1. β-AlGaO3/β-(AlxGa1−x)2O3 (x = 0.375) heterostructure, pseudomorphic on β-Al0.75Ga1.25O3(−201): an ML model of a dielectric-dependent hybrid + SOC (remark: this method failed a lab check) barrier height for holes going from β-AlGaO3 to β-Al0.75Ga1.25O3 -0.08 eV
2. KNbO3/BaSnO3 heterostructure, pseudomorphic on YInO3(001): an ML model of a dielectric-dependent hybrid + SOC (remark: this method failed a lab check) barrier height for holes going from KNbO3 to BaSnO3 0.58 eV
3. LaScxY1−xO3 (x = 0.25)/KTaO3 heterostructure, pseudomorphic on PbSnO3(001): an ML model of a dielectric-dependent hybrid + SOC (remark: this method failed a lab check) barrier height for holes going from LaSc0.25Y0.75O3 to KTaO3 -0.19 eV
4. β-AlxIn1−xGaO3 (x = 0.5)/β-(AlxIn1−x)2O3 (x = 0.75) heterostructure, pseudomorphic on β-Al0.5Ga1.5O3(010): an ML model of a dielectric-dependent hybrid + SOC (remark: this method failed a lab check) barrier height for holes going from β-Al0.5In0.5GaO3 to β-Al1.5In0.5O3 0.48 eV
5. LaGaxIn1−xO3 (x = 0.75)/BaxSr1−xTiO3 (x = 0.5) heterostructure, pseudomorphic on LaScO3(001): an ML model of a dielectric-dependent hybrid + SOC (remark: this method failed a lab check) barrier height for holes going from LaGa0.75In0.25O3 to Ba0.5Sr0.5TiO3 -0.37 eV
6. Ba0.5Sr0.5Hf0.5Ti0.5O3/KNbO3 heterostructure, pseudomorphic on KTaO3(001): an ML model of a dielectric-dependent hybrid + SOC (remark: this method failed a lab check) barrier height for holes going from Ba0.5Sr0.5Hf0.5Ti0.5O3 to KNbO3 -0.18 eV
7. NaSbO3/BaSnO3 heterostructure, pseudomorphic on KTa0.25Nb0.75O3(001): an ML model of a dielectric-dependent hybrid + SOC (remark: this method failed a lab check) barrier height for holes going from NaSbO3 to BaSnO3 -0.05 eV
8. NaTaxNb1−xO3 (x = 0.25)/CaSnO3 heterostructure, pseudomorphic on Ba0.5Pb0.5TiO3(001): an ML model of a dielectric-dependent hybrid + SOC (remark: this method failed a lab check) barrier height for holes going from NaTa0.25Nb0.75O3 to CaSnO3 0.77 eV
9. β-(AlxGa1−x)2O3 (x = 0.25)/β-(AlxGa1−x)2O3 (x = 0.625) heterostructure, pseudomorphic on β-AlGaO3(001): an ML model of a dielectric-dependent hybrid + SOC (remark: this method failed a lab check) barrier height for holes going from β-Al0.5Ga1.5O3 to β-Al1.25Ga0.75O3 0.20 eV
10. NaNbO3/YInxLu1−xO3 (x = 0.5) heterostructure, pseudomorphic on La0.5Bi0.5Al0.25In0.75O3(001): an ML model of a dielectric-dependent hybrid + SOC (remark: this method failed a lab check) barrier height for holes going from NaNbO3 to YIn0.5Lu0.5O3 -0.10 eV
11. BiYO3/KxNa1−xNbO3 (x = 0.5) heterostructure, pseudomorphic on KNbO3(001): an ML model of a dielectric-dependent hybrid + SOC (remark: this method failed a lab check) barrier height for holes going from BiYO3 to K0.5Na0.5NbO3 0.89 eV
12. Sr0.5Ca0.5Hf0.75Sn0.25O3/CaxPb1−xSnO3 (x = 0.5) heterostructure, pseudomorphic on SrTiO3(001): an ML model of a dielectric-dependent hybrid + SOC (remark: this method failed a lab check) barrier height for holes going from Sr0.5Ca0.5Hf0.75Sn0.25O3 to Ca0.5Pb0.5SnO3 -1.35 eV
13. β-AlGaO3/β-Al1.5In0.25Ga0.25O3 on β-Al0.25In0.25Ga1.5O3(001): an ML model of a dielectric-dependent hybrid + SOC (remark: this method failed a lab check) barrier height for holes going from β-AlGaO3 to β-Al1.5In0.25Ga0.25O3 0.20 eV
14. CaZrxHf1−xO3 (x = 0.25)/AgNbO3 heterostructure, pseudomorphic on BaTiO3(001): an ML model of a dielectric-dependent hybrid + SOC (remark: this method failed a lab check) barrier height for holes going from CaZr0.25Hf0.75O3 to AgNbO3 -1.25 eV
15. β-AlxIn1−xGaO3 (x = 0.5)/β-Al0.25In0.5Ga1.25O3 heterostructure, pseudomorphic on β-Al0.5Ga1.5O3(001): an ML model of a dielectric-dependent hybrid + SOC (remark: this method failed a lab check) barrier height for holes going from β-Al0.5In0.5GaO3 to β-Al0.25In0.5Ga1.25O3 0.04 eV
16. KTaO3/AgTaO3 on BaSnO3(001): an ML model of a dielectric-dependent hybrid + SOC (remark: this method failed a lab check) barrier height for holes going from KTaO3 to AgTaO3 -0.39 eV
17. β-Al0.25In0.25Ga1.5O3/β-Al0.5In0.5GaO3 on β-Al1.25In0.5Ga0.25O3(−201): an ML model of a dielectric-dependent hybrid + SOC (remark: this method failed a lab check) barrier height for holes going from β-Al0.25In0.25Ga1.5O3 to β-Al0.5In0.5GaO3 -0.28 eV
18. CaTiO3/Ba0.5Sr0.5Sn0.25Ti0.75O3 heterostructure, pseudomorphic on Ba0.5Sr0.5Sn0.25Ge0.75O3(001): an ML model of a dielectric-dependent hybrid + SOC (remark: this method failed a lab check) barrier height for holes going from CaTiO3 to Ba0.5Sr0.5Sn0.25Ti0.75O3 0.09 eV
19. LaScO3/PbSnO3 heterostructure, pseudomorphic on SrTiO3(001): an ML model of a dielectric-dependent hybrid + SOC (remark: this method failed a lab check) barrier height for holes going from LaScO3 to PbSnO3 -0.49 eV
20. BiAl0.5Sc0.5O3/PbSn0.25Ti0.75O3 on KTa0.5Sb0.5O3(001): an ML model of a dielectric-dependent hybrid + SOC (remark: this method failed a lab check) barrier height for holes going from BiAl0.5Sc0.5O3 to PbSn0.25Ti0.75O3 -0.33 eV
21. NaNbxSb1−xO3 (x = 0.5)/AgTaxNb1−xO3 (x = 0.5) heterostructure, pseudomorphic on KNb0.5Sb0.5O3(001): an ML model of a dielectric-dependent hybrid + SOC (remark: this method failed a lab check) barrier height for holes going from NaNb0.5Sb0.5O3 to AgTa0.5Nb0.5O3 -1.00 eV
22. β-AlxIn1−xGaO3 (x = 0.5)/β-AlInxGa1−xO3 (x = 0.25) heterostructure, pseudomorphic on β-AlIn0.25Ga0.75O3(−201): an ML model of a dielectric-dependent hybrid + SOC (remark: this method failed a lab check) barrier height for holes going from β-Al0.5In0.5GaO3 to β-AlIn0.25Ga0.75O3 0.48 eV
23. PbHf0.5Ti0.5O3/SrSnO3 on GdScO3(001): an ML model of a dielectric-dependent hybrid + SOC (remark: this method failed a lab check) barrier height for holes going from PbHf0.5Ti0.5O3 to SrSnO3 1.65 eV
24. SrSnO3/Ba0.5Ca0.5Zr0.25Hf0.75O3 heterostructure, pseudomorphic on PbSnO3(001): an ML model of a dielectric-dependent hybrid + SOC (remark: this method failed a lab check) barrier height for holes going from SrSnO3 to Ba0.5Ca0.5Zr0.25Hf0.75O3 -0.12 eV